Machine-learning estimates, not calculations

Pm-3m YPd3(100) on F-43m AlAs(100) / ML-estimated r²SCAN+rVV10 (remark: this method failed a lab check: work of separation) / W_sep 2.96 J/m^2
R-3m AgScO2(0001) on P-4m2 AlInP2(100) [zincblende (110)] / ML-estimated r²SCAN+rVV10 / W_sep 1.7 J/m^2
I4/mmm In(101) on Pm-3m VTc(111) / ML-estimated r²SCAN+rVV10 / W_sep 3.2 J/m^2
Pm-3m NbO(100) on I4/mmm SrGa4(112) / ML-estimated r²SCAN+rVV10 / W_sep 2.9 J/m^2